Values estimated by a neural network for real and hypothetical materials.

## La12Cd2Bi3Sb2Se2S3 (space group Amm2)
ML-r2SCAN+rVV10 results
interband ε2 (1 eV): 17

## amorphous Zr56Ti24W20 oxide
ML-r2SCAN+rVV10 results
remark: a learned potential made the glass
mean coordination of the cations: 6.0

## ErFe3Co2 (space group P6/mmm, No. 191)
ML-r2SCAN results
unscreened plasma energy of free electrons: 4.5 eV

## Ba$_5$Mg$_{12}$CrFeAg$_5$ (space group P$\bar{6}$2m)
ML-r2SCAN results
interband ε2 (0.75 eV): 55

## BaLaCuSe3 (space group Pnma), neutral Se vacancy
ML-r2SCAN+rVV10 results
change of the net moment by a vacancy: 0.00 μB

## La$_4$SnTe$_2$Se (space group P2/m)
ML-r2SCAN+rVV10 results
hydrostatic bulk modulus: 60 GPa

## BaMg4Sn4 (space group P42/nmc)
ML-r2SCAN results
elastic constant (C33): 68 GPa

## CdBi$_2$Ta$_2$O$_9$ (space group Cmc2$_1$)
ML-r2SCAN results
strongest infrared line: 254 cm-1

## YMg$_4$Au$_2$ (space group P3)
ML-r2SCAN results
interband ε2 (1 eV): 39

## CaAl$_2$HfO$_6$ (space group R3)
ML-r2SCAN results
hole mass (in the ab plane): 4 m_e

## Sr$_{11}$Sn$_2$S$_3$O$_{22}$ (space group Cmc2$_1$), temperature: 300 K
ML-r2SCAN results
frequency below which heat is carried (50%): 42 cm-1

## Ca$_3$V$_2$O$_6$ (space group P$\bar{1}$)
ML-r2SCAN+U results
largest spin moment within a sphere: 1.5 μB